Neural-network predictions (not calculations).

crystal; space group; method; remark; estimated bandgap energy [eV]
trigonal Al2In(BC4N4)3(CN)4; P3m1; ML-HSE06+D3; -; 4.39
monoclinic CsCr3S5; C2/m; ML-HSE06+D3; -; 2.11
triclinic KRbAl2As4S10; P1; ML-HSE06; -; 2.91
tetragonal Dy10O19; P42/n; ML-HSE06; 4f levels left out; 4.97